None of the values below was calculated or measured; each is a machine-learned estimate of what the named method would yield. Some random noise has been added.

Checked the ML-predicted HSE06 defect-defect binding energy for the nearest-neighbour configuration of an extra Zr atom between lattice sites and one W atom in an interstitial position in Si (remark: all defects neutral) and got 1.4 eV.
ML-predicted HSE06 interstitial trapping energy (energy before capture minus energy after, neutral charge states throughout) for the dopant-decorated vacancy Mg3V in Si (Fd-3m) after capturing the Zr_i defect: about 2.18 eV.
The ML-predicted HSE06 prediction for the neutral-pair binding energy of a complex of a single Co interstitial and the Cu-on-Si substitution at nearest-neighbour separation in SiGe (F-43m) is about 1.6 eV.
Estimated binding energy (energy released when two neutral defects form a neutral pair) for one Ru atom in place of a host Ge atom adjacent to the Au_Si substitutional defect in SiGe (F-43m) (ML-predicted HSE06): about 0.3 eV.
